Within ML-RPBE, the hexagonal BiLu3C2 (0001) surface (space group P63/mmc, #194) is found to have a CO adsorption energy (RPBE) of -1.85 eV. Within ML-r2SCAN, ScTaAu6 (space group P4/mmm) is found to have a shear modulus of 36.8 GPa. the hexagonal ZnO (10-10)/cubic SrSe (100) heterojunction, coincidence cell 2 was studied in ML-r2SCAN+rVV10 with HSE06 band edges, where its hole barrier from ZnO into SrSe equals -1.22 eV. A neutral vacancy on the sulfur sublattice in tetragonal Hg2GeS4 (space group I-42m, #121) (μ_S at the S-rich limit) was studied in ML-r2SCAN+rVV10, where its defect formation energy equals 1.45 eV. trigonal Rh13Pt2Ni18Ti9 (space group P321, #150) was studied in ML-r2SCAN, where its ΔH_f equals -0.51 eV atom⁻¹. Within ML-HSE06, orthorhombic WHfBaO6 (space group Pnma, #62) is found to have an ε_inf of 3.86. Within ML-r2SCAN+rVV10 with HSE06 band edges, the tetragonal Cu2CdSiTe4 (110)/orthorhombic CsS (010) heterojunction is found to have a hole barrier from Cu2CdSiTe4 into CsS of 0.37 eV. Within ML-r2SCAN+rVV10, monoclinic Pt3VMnSe3F19 (space group Cm, #8) is found to have a ΔH_f of -1.91 eV atom⁻¹. the In0.75Ga0.25As0.5625P0.4375/In0.5Ga0.5As0.5Sb0.5 interface, pseudomorphic on InP(001) was studied in ML-HSE06 + SOC (remark: this method failed a lab check), where its electron barrier from In0.75Ga0.25As0.5625P0.4375 into In0.5Ga0.5As0.5Sb0.5 equals 0.21 eV. C and Re on each other's sites in rhombohedral Re4Ti15Hf6Ge9C14 (space group R-3m, #166) (charge: 0) was studied in ML-r2SCAN, where its close anti-site pair energy equals 5.17 eV. Within ML-r2SCAN+rVV10, Fm-3m KCl(100) on R-3m Ca2AsI(10-14) (remark: this method failed a lab check) is found to have an ideal work of separation (W_sep) of 0.41 J/m^2. Germanium replacing arsenic in monoclinic BeAs2 (space group C2/c, #15) (at the chemical potential limit most favorable to the defect) was studied in ML-r2SCAN with HSE06 band edges (remark: further charges may be stable), where its defect formation energy with E_F halfway between the VBM and CBM equals 0.70 eV. Within ML-RPBE, the tetragonal Pt5B3 (102) surface (space group I4/mcm, #140) is found to have a CO adsorption energy (RPBE) of -1.05 eV. Within ML-r2SCAN on a learned potential's paths, V_Cu migration in tetragonal Cu2CaO2 (space group I41/amd, #141) (ion charge: 1, path: the easiest) is found to have an E_m of 0.57 eV. the orthorhombic potassium silver carbonate (011) surface (space group Pcca, #54) was studied in ML-r2SCAN+U, where its specific surface energy equals 0.29 J/m^2. rhombohedral SnSr4O6 (space group R-3c, #167) was studied in ML-r2SCAN+U, where its ΔH_f equals -2.80 eV atom⁻¹.